Nb<sub>2</sub>Ge<sub>4</sub>PdPt<sub>8</sub> (110) surface (I4/mmm, no. 139)
functional: ML-r2SCAN
work function: 4.85 eV

a-Zr<sub>2</sub>Ta<sub>2</sub>O<sub>9</sub>/InGaSb<sub>2</sub> stack
functional: ML-r2SCAN with hybrid band edges
remark: a learned potential made the glass; this method failed a lab check
electron barrier: 2.21 eV

Rb2TlAlSb2 (Ibam), (010) surface
functional: ML-r2SCAN+rVV10
surface energy: 0.20 J/m²

ZnIn<sub>2</sub>TeSe<sub>3</sub> (P1, no. 1), lithium-on-zinc substitution
functional: ML-HSE06
remark: further charges may be stable
transition level above valence band (0/-1): 0.12 eV

Ru<sub>3</sub>TiGe<sub>4</sub>O<sub>12</sub> (Pm, no. 6)
functional: ML-r2SCANh
electronic permittivity: 6.29

Ag<sub>4</sub>LaS<sub>2</sub> (Cmcm, no. 63)
functional: ML-r2SCAN+rVV10
energy of formation: -0.74 eV per atom

Ca2Zr7O16 (R-3)
functional: ML-r2SCAN+U
mean electron mass: 4.3 electron masses

ordered Zr<sub>0.5</sub>Hf<sub>0.5</sub>Sb<sub>0.5</sub>As<sub>0.5</sub> (P-6m2, no. 187)
functional: ML-r2SCAN
estimated band gap: 0.00 eV

amorphous Cu38Y33Mg29 oxide
functional: ML-r2SCAN+rVV10
remark: a learned potential made the glass
Young's modulus: 101 GPa

Pd<sub>5</sub>Te<sub>4</sub> (010) surface (P2<sub>1</sub>/c, no. 14)
functional: ML-r2SCAN+rVV10
work function: 4.92 eV

Fe<sub>3</sub>Ga<sub>2</sub>Si<sub>3</sub> (101) surface (P-1, no. 2), from the bulk band edges
functional: ML-r2SCAN
ionization potential: 4.51 eV

Sc<sub>6</sub>Al<sub>7</sub>Zn<sub>2</sub>Ir<sub>2</sub>Rh<sub>5</sub> (P-3m1, no. 164)
functional: ML-r2SCAN
estimated band gap: 0.00 eV

Ca<sub>2</sub>Ga<sub>2</sub>Se<sub>5</sub> (P-3m1, no. 164)
functional: ML-r2SCAN
electronic permittivity by r2SCAN: 6.13

SrCaPH (P3m1, no. 156)
functional: ML-HSE06 with spin-orbit coupling where it matters, averaged at 300 K, over all directions
mean hole mass in HSE06: 0.98 mₑ

SmPt3Ge(210) surface (P4mm)
functional: an ML model of the study of adsorption in HSE06+D4 (starting from r2SCAN's structures)
adsorption energy of H by HSE06+D4: -0.66 eV

GaP0.9375Sb0.0625/In0.25Al0.75As0.25P0.75 on GaAs(001)
functional: ML-HSE06+SOC
remark: this method failed a lab check
hole barrier from the first layer into the second: 0.56 eV